Surrogate-model predictions

| Compound | Theory | Work of separation W_sep [J m-2] |
|---|---|---|
| orthorhombic dicobalt silicide (001)/tetragonal PdHg(101) | surrogate r2SCAN+rVV10 | 2.8 |
| cubic ZrRh3(100)/tetragonal Hf3Ge(100) | surrogate r2SCAN+rVV10 | 5.3 |